The following values are all machine-learning estimates of the named functional's results, rather than calculations or measurements. Some random noise has been added.

System: the cobalt–zirconium complex (Coᵢ–Zrᵢ) in anatase O₂Ti; functional: surrogate hybrid DFT (HSE06); binding energy (positive if they attract) (between neutral defects): 0.04 eV.
The surrogate hybrid DFT (HSE06) prediction for the E_bind for neutral pair from neutral constituents (positive if bound) of a pair made of substitutional hafnium on the titanium site and an interstitial manganese atom (Hf_Ti–Mn_i) in anatase (TiO2) is about 0.15 eV.
Density functional theory with surrogate hybrid DFT (HSE06) puts the binding energy (positive if they attract) (between neutral defects) for interstitial Cl next to interstitial vanadium in rutile TiO2 (P42/mnm) at 2.2 eV.
We report the surrogate hybrid DFT (HSE06) pairing energy (positive = bound) for neutral pair from neutral constituents for the Nᵢ–C_O pair in tetragonal tin(II) oxide as about 2.2 eV.
In surrogate hybrid DFT (HSE06), the binding energy (neutral defects, energy released on pairing) associated with the La_Zn-As_Se associate in zincblende zinc monoselenide is about 2.40 eV.
System: an indium substitutional on gallium neighboring a silver substitutional on gallium in alpha-GaN; functional: surrogate hybrid DFT (HSE06); binding energy (positive if they attract) (between neutral defects): 0.3 eV.
Our surrogate hybrid DFT (HSE06) estimate of the pairing energy for neutral defects (positive if bound) for a missing O atom complexed with a Sr atom occupying a Ge lattice site (VO–SrGe) in α-quartz germanium oxide is about 5.7 eV.
For the binding energy (positive if they attract) (between neutral defects) of the Si-Hf pair (Si_O–Hf_Cu) in cuprite Cu2O, surrogate hybrid DFT (HSE06) yields about 0.6 eV.
Entry for a defect pair of a substitutional Ba impurity at the Hf site and a substitutional C impurity at the Hf site (Ba_Hf–C_Hf) in ferroelectric orthorhombic hafnium dioxide: surrogate hybrid DFT (HSE06) complex binding energy (neutral pair from neutral constituents, positive = bound) = about 1.2 eV.
For a system consisting of substitutional S on the O site neighboring vanadium at an interstitial site in rutile (titanium(IV) oxide), the surrogate hybrid DFT (HSE06) pairing energy for neutral pair from neutral constituents (positive means attraction) is 0.3 eV.
The surrogate hybrid DFT (HSE06) functional places the binding energy of the complex (neutral defects, energy cost of separating the pair) for a defect pair of Li replacing Si and Ru replacing Si in 3C-SiC (No. 216) at 1.5 eV.
